Surrogate-model predictions

Task: estimate the estimated r2SCAN result for substitutional W on the Sc sublattice diffusing with a Sc vacancy [0] in Sc2O3 (bixbyite).
Answer: migration barrier 3.35 eV

Task: estimate the ML-predicted HSE06 result for a complex of a Mg atom occupying a Ga site and Ti on the Ga site in zinc-blende GaAs in F-43m.
Answer: binding energy with the Fermi level at the conduction band's bottom 0.04 eV

Task: estimate the surrogate HSE06 result for the Nb_Hf-Li_i complex in m-HfO2.
Answer: fixed-charge binding energy (q = -1) 0.37 eV

Q: What does ML-predicted HSE06 give for a vacancy left by a missing B atom immediately neighbouring the Cu interstitial in cubic BN?
A: The binding energy (positive if they attract) (v_B(0) + Cu_i(+2) → v_B–Cu_i(+2)) is 2.92 eV.

Task: estimate the ML-estimated HSE06 result for K on Ga's site next to Lu on Ga's site in CuAu-I ordered InGaAs2 in P-4m2 (an ordered alloy).
Answer: complex binding energy for total charge -1 0.01 eV

Task: estimate the ML-HSE06 result for a complex of one Te atom in place of a host O atom and the V_O defect at nearest-neighbour separation in monoclinic ZrO2 in P21/c.
Answer: E_B (neutral) 0.89 eV

Q: What does ML-HSE06 give for Te migration by the vacancy mechanism in CaF2 in Fm-3m (fluorite-type, on F's site, paired with a vacancy of F, charge 0)?
A: The activation energy for migration is 2.36 eV.

Task: estimate the ML-r2SCAN result for the +2 state of Te on O moving with a neighbouring V_O in rock-salt MgO.
Answer: rate-limiting migration barrier 3.24 eV

Task: estimate the ML-HSE06 result for a complex of germanium replacing a silicon atom and an extra, interstitial silicon atom in β-Si3N4 (remark: shallow levels aren't counted).
Answer: energy of the -2/-3 transition above the valence band top 5.73 eV

Q: What does estimated HSE06 give for the Ca_Ga-V_O complex in beta-Ga2O3 in C2/m?
A: The binding energy (attraction positive) for Ca_Ga(-1) + v_O(+2) → Ca_Ga–v_O(+1) is 1.34 eV.

Q: What does ML-estimated HSE06 give for K at an interstitial site in the first coordination shell of an interstitial Fe atom in alpha-Al2O3 in R-3c?
A: The binding energy with the Fermi level at mid-gap is -0.23 eV.

Q: What does ML-HSE06 give for a complex of Fe in place of one Zr atom and substitutional Zn on the Hf sublattice in HfZrO4 in Pc (an ordered alloy) (remark: shallow levels aren't counted)?
A: The E_C − ε(0/-1) is 4.46 eV.

Q: What does ML-HSE06 give for Ti substituting for Mo directly beside the Sr-on-Mo substitution in 2H-MoS2 (remark: shallow levels aren't counted)?
A: The 0/-1 thermodynamic level (from VBM) is 0.21 eV.

Task: estimate the surrogate HSE06 result for C on O's site next to Y on Ti's site in anatase TiO2 (remark: shallow levels aren't counted).
Answer: ε(-2/-3) − E_V 3.55 eV

Task: estimate the surrogate r2SCAN result for interstitially diffusing Fe carrying total charge +1 in LiTaO3 (rhombohedral).
Answer: migration energy 0.99 eV

Q: What does estimated HSE06 give for the nearest-neighbour pair of Be on the Si sublattice and a vacancy on the Si sublattice in Si-I (remark: shallow levels aren't counted)?
A: The -1/-2 ionization level above the VBM is 0.87 eV.